A fitted model's guesses for real and hypothetical materials.

Br in Ta at 400 K by ML-r2SCAN meta-GGA -> free energy of grain boundary segregation -1.58 eV
vacancy-ordered double perovskite cesium tellurium iodide by ML-r²SCAN+rVV10 -> modulus of rigidity 7.0 GPa
trirutile-type magnesium tantalate, tungsten on the tantalum site by ML-HSE06 hybrid DFT (remark: further charges may be stable) -> acceptor level (0/-1) above Ev 3.83 eV
Nb₅Pt₄Cu (space group P4/mmm) by ML-r2SCAN meta-GGA -> modulus of rigidity 108 GPa